Crystal, Symmetry, System, Functional, Remark, Formation energy with Fermi level at valence band top (charge +1) [eV]
Ba3F12Ga2, "Pnnm, no. 58", "vacancy on the F sublattice (V_F), in the growth that favours it most", ML-r2SCAN with HSE06 band edges, further charges may be stable, -4.61